Estimates, from a fitted model

For each compound: ML-estimated atomic volume [Å³ per atom]; ML-estimated shear modulus [GPa]; ML-estimated energy of formation [eV/atom]
MgI2Si6H7NO = 19.0 9.3 -0.41
Cu$_{1.92}$Pd$_{0.08}$Sn = 15.5 40.4 -0.08
OsH$_{8}$Cl$_{6}$N$_{2}$ = 14.1 7.6 -0.63
Ga4Os3Br6O9 = 19.8 18.7 -1.3
Ba$_{2}$Tb$_{2}$Ti$_{2}$Cu$_{2}$O$_{11}$ = 12.5 75 -3.0
Cs$_{2}$Sn(PS$_{3}$)$_{2}$ = 29 8.2 -0.8
KWH$_{3}$MoO$_{8}$ = 13.2 13.7 -1.8
LiNiH3 (Pnma) = 6.9 47.7 -0.24
Na3TlF6 (Fd-3) = 13.9 19.3 -2.6
Cs$_{2}$Na$_{7}$Tb$_{4}$In$_{3}$Se$_{15}$ = 28 16.7 -1.5
Sm$_{2}$CaO$_{4}$ = 14.7 61 -3.6
K$_{3}$AsH$_{14}$Se$_{11}$ = 19.5 4.90 -0.34
Cu$_{2}$GeIn$_{2}$Se$_{6}$ = 24 20.9 -0.47
SrPtF$_{4}$ (I4$_{1}$/a) = 15.4 22.4 -2.7
AlCo$_{3}$W$_{3}$ = 13.3 104 -0.12
Li2CoH4Se2O10 (P-1) = 10.3 23.4 -1.2
TmSeCl = 28 18.6 -2.3
Pr2Bi5H7C4O14 = 13.3 20.4 -1.4
Cs$_{3}$SmGa$_{3}$B$_{12}$S$_{12}$I = 23 17.4 -0.76
Sr$_{2}$Mn$_{3}$(BrO$_{2}$)$_{2}$ = 18.0 29.3 -2.4
TeH$_{2}$C$_{5}$N$_{2}$O$_{6}$ (C2/c) = 12.4 8.1 -0.65
Sr$_{6}$Cr$_{3}$Ag$_{2}$O$_{14}$ = 14.5 37.4 -2.5
Na$_{2}$SCl$_{6}$ = 25 7.4 -1.0
K$_{2}$C$_{4}$PdO$_{4}$ = 16.9 10.6 -1.0
Cr$_{2}$ZnH$_{4}$O$_{9}$ = 10.9 21.7 -1.4
K$_{3}$FeMo$_{4}$O$_{15}$ = 16.2 16.8 -2.1
ZnW3Cl7 = 25 10.6 -1.0
Cl$_{6}$CoZr = 25 10.0 -1.7
Lu$_{3}$Ge$_{3}$I$_{2}$ = 26 25.5 -1.0
H$_{14}$C$_{4}$Br$_{2}$F$_{2}$O = 10.7 5.1 -0.53
Ba$_{4}$In$_{2}$S$_{2}$O$_{5}$ = 20 34.9 -2.4
K$_{2}$Al$_{2}$As$_{3}$ = 27 16.9 -0.70